Surrogate-model predictions

[ML-estimated hybrid DFT (HSE06)] monoclinic hafnium(IV) oxide [P21/c, #14], N_i-V_Hf pair: association energy for V_Hf (q = -4) + N_i (q = +2) → (V_Hf-N_i) (q = -2) (isolated defects minus complex) = 4.74 eV
[ML-predicted hybrid DFT (HSE06)] 4H-carborundum [P63mc, #186], O_i-Co_i pair: association energy for Fermi level in the middle of the gap (isolated defects minus complex) = 1.06 eV
[ML-estimated hybrid DFT (HSE06)] wurtzite GaN [P63mc], Ca on Ga's site next to Hf on Ga's site: association energy for Ca_Ga (q = 0) + Hf_Ga (q = +1) → (Ca_Ga-Hf_Ga) (q = +1) (isolated defects minus complex) = 0.24 eV
[surrogate hybrid DFT (HSE06)] monoclinic ZrO2 [P21/c], C on Zr's site next to Cl on O's site: association energy for C_Zr (q = 0) + Cl_O (q = +1) → (C_Zr-Cl_O) (q = +1) (isolated defects minus complex) = 1.98 eV
[estimated hybrid DFT (HSE06)] sapphire (aluminum(III) oxide), Fe_i-Be_Al pair: association energy for neutral defects (isolated defects minus complex) = 4.89 eV